Machine-learning estimates, not calculations

Q: What does ML-HSE06 give for a single C atom replacing Si next to one Se atom in place of a host Si atom in 4H-SiC [P63mc] (remark: shallow levels aren't counted)?
A: The transition level below conduction band (+2/+1) is 1.48 eV.

Task: estimate the estimated HSE06 result for a nearest-neighbor pair of Ta substituting for Al and a C atom occupying an Al site in alpha-Al2O3.
Answer: binding energy of the -3 complex 3.27 eV

Task: estimate the ML-HSE06 result for Ti at a site normally held by Zr in the first coordination shell of the C-on-Zr substitution in monoclinic ZrO2.
Answer: binding energy of the neutral pair 0.51 eV

Q: What does ML-estimated HSE06 give for the I_Te-Fe_i pair in zinc-blende CdTe?
A: The binding energy of the pair in charge state +3 is -0.57 eV.